Machine-learning estimates, not calculations

compound, case, theory, remark, ε(0/-1) referenced to the valence band edge [eV]
zinc-blende GaAs, Mn interstitial directly beside a vacancy left by a missing Ga atom, surrogate HSE06, shallow levels aren't counted, 0.35